A fitted model's guesses (not simulated directly):

With ML-HSE06 + spin-orbit coupling, we obtain for Ge0.875Sn0.125/MgS on InP(001) (remark: this method failed a lab check) a barrier height for holes going from Ge₀.₈₇₅Sn₀.₁₂₅ to MgS of 2.41 eV.

Calculations on In0.125Al0.875As0.5P0.5/AlAs0.25P0.75 on Ge(110) with ML-HSE06 + spin-orbit coupling (remark: this method failed a lab check) yield a barrier height for holes going from In₀.₁₂₅Al₀.₈₇₅As₀.₅P₀.₅ to AlAs₀.₂₅P₀.₇₅ of 0.13 eV.

Calculations on AlSb/Al0.5625Ga0.4375As0.375Sb0.625 on InP(001) with ML-HSE06 + spin-orbit coupling (remark: this method failed a lab check) yield a barrier height for holes going from AlSb to Al₀.₅₆₂₅Ga₀.₄₃₇₅As₀.₃₇₅Sb₀.₆₂₅ of 0.14 eV.

With ML-HSE06 + spin-orbit coupling, we obtain for the junction between Zn₀.₂₅Cd₀.₇₅Te and CdTe, pseudomorphic on CdTe(001) (remark: this method failed a lab check) a barrier height for holes going from Zn₀.₂₅Cd₀.₇₅Te to CdTe of 0.05 eV.

Calculations on the junction between In₀.₆₂₅Al₀.₃₇₅As and In₀.₃₁₂₅Al₀.₆₈₇₅As₀.₅₆₂₅Sb₀.₄₃₇₅, pseudomorphic on In₀.₆₂₅Al₀.₃₇₅As(001) with ML-HSE06 + spin-orbit coupling (remark: this method failed a lab check) yield a barrier height for holes going from In₀.₆₂₅Al₀.₃₇₅As to In₀.₃₁₂₅Al₀.₆₈₇₅As₀.₅₆₂₅Sb₀.₄₃₇₅ of -0.33 eV.

With ML-HSE06 + spin-orbit coupling, we obtain for the junction between GaP₀.₂₅Sb₀.₇₅ and In₀.₂₅Al₀.₇₅As, pseudomorphic on InP(110) (remark: this method failed a lab check) a barrier height for holes going from GaP₀.₂₅Sb₀.₇₅ to In₀.₂₅Al₀.₇₅As of 0.91 eV.

With ML-HSE06 + spin-orbit coupling, we obtain for Al0.9375Ga0.0625Sb/In0.5Al0.1875Ga0.3125As on InAs(110) (remark: this method failed a lab check) a barrier height for holes going from Al₀.₉₃₇₅Ga₀.₀₆₂₅Sb to In₀.₅Al₀.₁₈₇₅Ga₀.₃₁₂₅As of 0.27 eV.

With ML-HSE06 + spin-orbit coupling, we obtain for In0.9375Al0.0625As/InAs0.25P0.75 on InP(001) (remark: this method failed a lab check) a barrier height for holes going from In₀.₉₃₇₅Al₀.₀₆₂₅As to InAs₀.₂₅P₀.₇₅ of 0.38 eV.

Calculations on AlP0.375Sb0.625/AlAs0.0625Sb0.9375 on GaSb(001) with ML-HSE06 + spin-orbit coupling (remark: this method failed a lab check) yield a barrier height for holes going from AlP₀.₃₇₅Sb₀.₆₂₅ to AlAs₀.₀₆₂₅Sb₀.₉₃₇₅ of -0.10 eV.

Calculations on the junction between AlSb and In₀.₅Ga₀.₅Sb, pseudomorphic on GaSb(001) with ML-HSE06 + spin-orbit coupling (remark: this method failed a lab check) yield a barrier height for holes going from AlSb to In₀.₅Ga₀.₅Sb of -0.60 eV.

Calculations on the junction between In₀.₀₆₂₅Al₀.₉₃₇₅N and In₀.₃₇₅Al₀.₆₂₅N, pseudomorphic on AlN(0001) with ML-HSE06 + spin-orbit coupling (remark: this method failed a lab check) yield a barrier height for holes going from In₀.₀₆₂₅Al₀.₉₃₇₅N to In₀.₃₇₅Al₀.₆₂₅N of -0.80 eV.

With ML-HSE06 + spin-orbit coupling, we obtain for the junction between GaP and ZnSe₀.₈₁₂₅Te₀.₁₈₇₅, pseudomorphic on GaAs(001) (remark: this method failed a lab check) a barrier height for holes going from GaP to ZnSe₀.₈₁₂₅Te₀.₁₈₇₅ of 0.22 eV.

Calculations on the junction between In₀.₀₆₂₅Al₀.₂₅Ga₀.₆₈₇₅N and Al₀.₁₈₇₅Ga₀.₈₁₂₅N, pseudomorphic on Al₀.₇₅Ga₀.₂₅N(0001) with ML-HSE06 + spin-orbit coupling (remark: this method failed a lab check) yield a barrier height for holes going from In₀.₀₆₂₅Al₀.₂₅Ga₀.₆₈₇₅N to Al₀.₁₈₇₅Ga₀.₈₁₂₅N of 0.06 eV.

With ML-HSE06 + spin-orbit coupling, we obtain for the junction between In₀.₇₅Ga₀.₂₅As₀.₅₆₂₅Sb₀.₄₃₇₅ and In₀.₈₁₂₅Al₀.₁₈₇₅As₀.₄₃₇₅P₀.₅₆₂₅, pseudomorphic on GaAs(110) (remark: this method failed a lab check) a barrier height for holes going from In₀.₇₅Ga₀.₂₅As₀.₅₆₂₅Sb₀.₄₃₇₅ to In₀.₈₁₂₅Al₀.₁₈₇₅As₀.₄₃₇₅P₀.₅₆₂₅ of 0.98 eV.

Calculations on the junction between In₀.₆₈₇₅Ga₀.₃₁₂₅As₀.₅P₀.₅ and Hg₀.₅Mg₀.₅S₀.₅₆₂₅Se₀.₄₃₇₅, pseudomorphic on InP(001) with ML-HSE06 + spin-orbit coupling (remark: this method failed a lab check) yield a barrier height for holes going from In₀.₆₈₇₅Ga₀.₃₁₂₅As₀.₅P₀.₅ to Hg₀.₅Mg₀.₅S₀.₅₆₂₅Se₀.₄₃₇₅ of 0.85 eV.

Calculations on the junction between GaAs₀.₄₃₇₅Sb₀.₅₆₂₅ and In₀.₅Al₀.₅As₀.₀₆₂₅Sb₀.₉₃₇₅, pseudomorphic on In₀.₇₅Al₀.₂₅As(001) with ML-HSE06 + spin-orbit coupling (remark: this method failed a lab check) yield a barrier height for holes going from GaAs₀.₄₃₇₅Sb₀.₅₆₂₅ to In₀.₅Al₀.₅As₀.₀₆₂₅Sb₀.₉₃₇₅ of -0.18 eV.